Predictions of a model fitted to DFT for known or invented materials

When ZrTi<sub>4</sub>GaC<sub>2</sub> (zirconium titanium gallium carbide) (#187) is calculated with ML-r2SCAN, the imaginary dielectric function ε<sub>2</sub> (interband only) at 0.5 eV is 44.8.
We ran ML-r2SCAN+rVV10 on Sr<sub>5</sub>Sn<sub>2</sub>Bi<sub>2</sub> intermetallic (#64) and found that its imaginary dielectric function ε<sub>2</sub> (interband only) at 0.5 eV is 12.0.